Estimates, from a fitted model

For each compound: ML-estimated thermal conductivity [W/(m K)]; ML-estimated Debye temperature [K]
Zr₂AsCo | 13 368
Si(SeO₃)₂ | 4.8 392
Ca₅Al₂Se₆ | 1.9 290
ZnSi₇ (#227) | 15 534
MnGa3Ag3S8 | 0.76 243
Co₀.₅₉CuSn₁.₄₁S₄ | 1.0 286
CuCo₀.₃₃Sn₁.₆₇S₄ | 1.1 285
AsI₅ | 0.64 101
LaPtAl | 9 212
CdV₃Se₁₀ | 1.0 198
MnVBi | 4.7 217
KDyGeO4 (P21) | 2.5 364
NaTlI₂ | 0.37 115
Cs₀.₀₄Rb₁.₉₆PdCl₄ | 1.1 161
AgSe | 2.3 152
HgS₀.₉₅Se₀.₀₅ | 0.73 150
Cs₃In₂Cl₃Br₆ | 0.46 122
MnSnTe3 | 1.0 160
Nb₀.₉₅Mo₀.₀₅B₂ | 80 849
TiP₂H₁₈C₆S₂F₄ | 1.9 237
LiYb₀.₄₆Y₀.₅₄F₄ | 3.0 404
NaFe0.08Ti1.92O4 | 2.8 611
Ge₀.₄₆Si₀.₅₄O₂ | 7.7 466
Si₀.₇₅C₂.₂₅N₃.₇₁O₀.₂₂ | 11 382
CaGe₄ | 15 309
ScHfSb | 13 244
Y₂Ni₇Sb₄ | 12 316
Ag6Te3.25Se0.75W3O20 | 0.65 206
YbMg₂P₂ | 4.1 380
YSnPd | 16 271
Tl0.8K0.2NaTe | 0.53 135
Nb₀.₈₄Ti₀.₁₆Se₂ | 2.2 238